Machine-learning estimates, not calculations

trigonal Sb2Te(0001)/rhombohedral RbSmS2(0001); ML-estimated r²SCAN+rVV10 (remark: this method failed a lab check: work of separation); separation work: 0.24 J/m^2
cubic ZrB12(100)/hexagonal MnAs(10-10); ML-estimated r²SCAN+rVV10; separation work: 1.89 J/m^2
hexagonal TaB2(10-11)/CrB-type NiB(110); ML-estimated r²SCAN+rVV10; separation work: 3.15 J/m^2
cubic CoAl(110)/tetragonal MnIr(112); ML-estimated r²SCAN+rVV10; separation work: 3.97 J/m^2
tetragonal Ti2N(110)/cubic RuAl(110); ML-estimated r²SCAN+rVV10; separation work: 4.36 J/m^2
rhombohedral LiPb(10-11)/monoclinic ZnV2O6(201); ML-estimated r²SCAN+rVV10 (remark: this method failed a lab check: work of separation); separation work: 1.99 J/m^2
Cmcm TiSi2(001) on P63/mmc CrSb(10-10); ML-estimated r²SCAN+rVV10; separation work: 1.78 J/m^2
NiAs-type RhTe(10-11)/hexagonal WSe2(0001); ML-estimated r²SCAN+rVV10 (remark: this method failed a lab check: work of separation); separation work: 0.65 J/m^2
Fm-3m HfC(100) on C2/m CoGe(001); ML-estimated r²SCAN+rVV10; separation work: 2.74 J/m^2
I4/mcm Mo5Si3(100) on Cmcm InI(010); ML-estimated r²SCAN+rVV10 (remark: this method failed a lab check: work of separation); separation work: 1.48 J/m^2
R-3m BaTiF6(01-12) on P41212 SiO2(001); ML-estimated r²SCAN+rVV10; separation work: 2 J/m^2
post-perovskite CaPtO3(001)/cubic CaTe(100); ML-estimated r²SCAN+rVV10; separation work: 1.08 J/m^2
cubic Ta3Al2C(110)/monoclinic Cu6Sn5(100); ML-estimated r²SCAN+rVV10; separation work: 3.07 J/m^2
cubic ScAl3(111)/cubic BaMoO3(110); ML-estimated r²SCAN+rVV10; separation work: 1.79 J/m^2
body-centered cubic Nb(100)/cubic Mg3NF3(100); ML-estimated r²SCAN+rVV10 (remark: this method failed a lab check: work of separation); separation work: 1.31 J/m^2
Imm2 Cu2SnTe3(101) on R-3m Th3N4(0001); ML-estimated r²SCAN+rVV10 (remark: this method failed a lab check: work of separation); separation work: 0.88 J/m^2